Machine-learning estimates, not calculations

{"formula": "Pmn21 Te2SO7(010)/R-3m Ba2PCl(10-14) junction", "xc": "surrogate r2SCAN+rVV10", "ideal work of separation [J m⁻²]": 0.5}
{"formula": "C2/m Nb6C5(11-1)/Fd-3m YPt2(111) junction", "xc": "surrogate r2SCAN+rVV10", "ideal work of separation [J m⁻²]": 3.44}
{"formula": "NiAl(110) deposited on bismite-type Bi2O3(−101)", "xc": "surrogate r2SCAN+rVV10", "remark": "this method failed a lab check: a work of adhesion's change between two substrates", "ideal work of separation [J m⁻²]": 1.06}
{"formula": "Sc(0001) deposited on Ti-ended Mn5Si3-type Ti5Si3(0001)", "xc": "surrogate r2SCAN+rVV10", "remark": "this method has passed no lab check, and failed one on pairs that react", "ideal work of separation [J m⁻²]": 2.85}
{"formula": "Fd-3m ScNi2(110)/P4/mcc TaTe4(110) junction", "xc": "surrogate r2SCAN+rVV10", "ideal work of separation [J m⁻²]": 2.52}
{"formula": "Fd-3m LuRh2(111)/P6/mmm SrPd5(0001) junction", "xc": "surrogate r2SCAN+rVV10", "ideal work of separation [J m⁻²]": 4.68}
{"formula": "R-3m Bi(0001)/Fm-3m YSe(100) junction", "xc": "surrogate r2SCAN+rVV10", "ideal work of separation [J m⁻²]": 0.72}
{"formula": "Pm-3m SrMg(111)/F-43m ZnSe(110) junction", "xc": "surrogate r2SCAN+rVV10", "remark": "this method failed a lab check: work of separation", "ideal work of separation [J m⁻²]": 1.23}
{"formula": "Pm-3n V3Sb(100) on I4/mcm Ni2B(110)", "xc": "surrogate r2SCAN+rVV10", "ideal work of separation [J m⁻²]": 4.35}
{"formula": "P42/mbc SeO2(100)/I-42d AgGaS2(110) junction", "xc": "surrogate r2SCAN+rVV10", "ideal work of separation [J m⁻²]": 0.42}
{"formula": "Fdd2 Y3Ge5(001)/P-3m1 MgAl2C2(0001) junction", "xc": "surrogate r2SCAN+rVV10", "remark": "this method failed a lab check: work of separation", "ideal work of separation [J m⁻²]": 1.36}
{"formula": "P42/mnm RuO2(100)/Fm-3m NaI(100) junction", "xc": "surrogate r2SCAN+rVV10", "remark": "this method failed a lab check: work of separation", "ideal work of separation [J m⁻²]": 0.61}
{"formula": "I4/mcm Co2B(101)/Pm-3m Pd3Sn(100) junction", "xc": "surrogate r2SCAN+rVV10", "ideal work of separation [J m⁻²]": 3.69}
{"formula": "P-3m1 PdTe2(0001)/P6/mmm TaB2(0001) junction", "xc": "surrogate r2SCAN+rVV10", "ideal work of separation [J m⁻²]": 2.6}
{"formula": "Pbca PdSe2(001)/C2/m Al2O3(100) junction", "xc": "surrogate r2SCAN+rVV10", "ideal work of separation [J m⁻²]": 0.41}
{"formula": "P2/c Lu2WO6(101)/P2/c YTaO4(001) junction", "xc": "surrogate r2SCAN+rVV10", "ideal work of separation [J m⁻²]": 2.33}
{"formula": "Cmc21 MoP2(010)/R-3m KNdTe2(0001) junction", "xc": "surrogate r2SCAN+rVV10", "remark": "this method failed a lab check: work of separation", "ideal work of separation [J m⁻²]": 0.36}
{"formula": "P63/mmc RhTe(10-10) on F-43m InP(100)", "xc": "surrogate r2SCAN+rVV10", "remark": "this method failed a lab check: work of separation", "ideal work of separation [J m⁻²]": 1.65}
{"formula": "C2/m NbAs2(10-1) on P3121 AlPO4(0001)", "xc": "surrogate r2SCAN+rVV10", "remark": "this method failed a lab check: work of separation", "ideal work of separation [J m⁻²]": 0.69}
{"formula": "Pnma LaYO3(100)/F-43m CuI(110) junction", "xc": "surrogate r2SCAN+rVV10", "ideal work of separation [J m⁻²]": 0.96}
{"formula": "Im-3m W(110)/C2/c Y2MoO6(110) junction", "xc": "surrogate r2SCAN+rVV10", "remark": "this method failed a lab check: work of separation", "ideal work of separation [J m⁻²]": 2.07}
{"formula": "P-62m NaO(10-10)/C2/m SrBi2O4(100) junction", "xc": "surrogate r2SCAN+rVV10", "ideal work of separation [J m⁻²]": 0.78}
{"formula": "Pm-3m ScAl3(110)/F-43m NbFeSb(110) junction", "xc": "surrogate r2SCAN+rVV10", "remark": "this method failed a lab check: work of separation", "ideal work of separation [J m⁻²]": 3.34}
{"formula": "Re(0001) deposited on B-ended aluminium diboride-type ScB2(11−21)", "xc": "surrogate r2SCAN+rVV10", "remark": "this method has passed no lab check, and failed one on pairs that react", "ideal work of separation [J m⁻²]": 4.77}